Estimates for ideal, clean interfaces

Task: estimate the ML-predicted r2SCAN+rVV10 result for Pb(111)/VTc(111).
Answer: ideal work of separation 2.65 J/m^2

Task: estimate the ML-predicted r2SCAN+rVV10 result for MgB2(10-11)/InAs(111)A (remark: this method failed a lab check: work of separation).
Answer: ideal work of separation 1.04 J/m^2

Q: What does ML-predicted r2SCAN+rVV10 give for Cu3Au(111) on NaF(001) (rock salt structure) (remark: this method failed a lab check: a work of adhesion's change between two substrates)?
A: The ideal work of separation is 0.4 J/m^2.

Q: What does ML-predicted r2SCAN+rVV10 give for SrZn2As2(0001)/SiO2(110) [I-42d]?
A: The ideal work of separation is 1.05 J/m^2.

Task: estimate the ML-predicted r2SCAN+rVV10 result for SnS2(0001)/cubic GaN(111)B.
Answer: ideal work of separation 0.55 J/m^2

Task: estimate the ML-predicted r2SCAN+rVV10 result for CaSe(100)/Bi2O3(010).
Answer: ideal work of separation 0.43 J/m^2

Task: estimate the ML-predicted r2SCAN+rVV10 result for Cd(0001)/MgAl2C2(0001) (remark: this method failed a lab check: work of separation).
Answer: ideal work of separation 0.87 J/m^2

Task: estimate the ML-predicted r2SCAN+rVV10 result for Fm-3m KI(100) on Pcca BiGaO3(100).
Answer: ideal work of separation 0.57 J/m^2